Within ML-DFT-r2SCAN, YAu4ZnTi2 in R3m, rhombohedral is found to have a universal anisotropy index of 1.66.

Within ML-DFT-r2SCAN, Ti4MgGaN2 in P-6m2, hexagonal is found to have a universal anisotropy index of 0.067.